Predictions of a model fitted to DFT for real and hypothetical materials (not calculations):

When a La₃Ir₅Pt₁₀(0001) slab in P6/mmm, No. 191 is calculated with ML-RPBE, the energy of hydrogen adsorption with the revised Perdew–Burke–Ernzerhof (RPBE) functional is -0.63 eV. When β-Al₀.₂₅Ga₁.₇₅O₃/β-Al₁.₂₅In₀.₂₅Ga₀.₅O₃, strained to β-In₀.₂₅Ga₁.₇₅O₃ (010) is calculated with an ML model of a dielectric-dependent hybrid with spin–orbit coupling (remark: this method failed a lab check), the valence band offset of β-Al₀.₂₅Ga₁.₇₅O₃ with respect to β-Al₁.₂₅In₀.₂₅Ga₀.₅O₃ is 0.19 eV. We ran ML-DFT-r2SCAN on Ba₃(PO₄)₂ in C2/c, No. 15 and found that its predicted bandgap is 5.83 eV. When a Hf₃InAsSe₃S₆(20-1) slab in Cm, No. 8 is calculated with ML-r²SCAN+rVV10, the E_vac − E_VBM is 5.72 eV. When the (010) surface of Sc2GaO in Cmcm is calculated with ML-DFT-r2SCAN, the surface formation energy is 1.06 J/m2. We ran ML-r²SCAN, quasi-harmonic to first order on MnVSe₂ in C2/m, No. 12 and found that its r²SCAN orientation-averaged coefficient of linear thermal expansion at 300 K is 15.6 ×10⁻⁶ K⁻¹. When CsNbTe₃ in P6₃/mmc, No. 194 is calculated with ML-r²SCAN+rVV10, the predicted bandgap is 0.00 eV. We ran ML-DFT-r2SCAN on LiU₂Se₃ in P-3m1, No. 164 and found that its shear modulus is 28.2 GPa. When the 4H-SiC/a-Zr₀.₇Ti₀.₃O₂ interface is calculated with ML-r²SCAN with hybrid band edges (remark: a learned potential made the glass; this method failed a lab check), the conduction band offset (Zr₀.₇Ti₀.₃O₂ relative to 4H-SiC) is -0.04 eV. We ran ML-DFT-r2SCAN on La6TaNb2Se5O10 in P21/c and found that its predicted bandgap is 0.39 eV. We ran ML-DFT-r2SCAN on the (100) surface of Ag2NiGeO4 in I-4 and found that its E_vac − E_VBM is 5.98 eV. We ran ML-r²SCAN+rVV10 on a Cu(100) contact to ML PdS₂ and found that its unrelaxed work of separation W_sep is 1.33 J/m2. We ran ML-DFT-r2SCAN on the neutral O vacancy in Rb₂Y₃BO₄N₂ in R-3m, No. 166 (at the O-rich extreme) and found that its energy of formation is 6.94 eV. When a Zn(0001) contact to ML Sb₂Te₃ is calculated with ML-r²SCAN+rVV10, the unrelaxed work of separation W_sep is 0.49 J/m2. We ran ML-r²SCAN+rVV10 on Ta₃SeI₇ (2L) (remark: this method failed a lab check) and found that its work of separation is 0.264 J/m2. We ran ML-DFT-r2SCAN on Mo and Zr on each other's sites in ZrMo2O8 in P213 (charge: 0) and found that its ΔE for site exchange of a nearby atom pair is 2.80 eV.